ML estimates for materials that may not exist (not simulated directly)

a-SiO2/a-HfO2 heterostructure with a ternary oxide interlayer of 75 cation% In and 25 cation% Nb by ML-r²SCAN (remark: a learned potential made the glass; this method failed a lab check; the HfO2 is largely crystalline) => threshold voltage shift -0.121 V
ZrRu2/ZnTe(110) interface by ML-r2SCAN with HSE06 band edges (remark: this method failed a lab check) => n-type barrier height 0.86 eV
NaScAg15F25 (space group P-1) by ML-r²SCAN => static ε_r 13.0
non-crystalline HfO2–ZrO2–Y2O3 (48.6 mol% HfO2, 43.2 mol% ZrO2, 8.1 mol% Y2O3) by ML-r2SCAN+rVV10 (remark: a learned potential made the glass) => elastic modulus (E) 140 GPa